compound	theory	electron barrier height [eV]
Sb (0001) on a fluorite-structured CaF2 (111) substrate	ML-r2SCAN+rVV10 with HSE06 band edges	4.3